# A fitted model's guesses for possibly hypothetical materials (not simulated directly)

When the (100) surface plane of Al₄PAs₃ [P4̄3m] is calculated with ML-r2SCAN+rVV10, the surface energy γ is 1.3 J/m^2.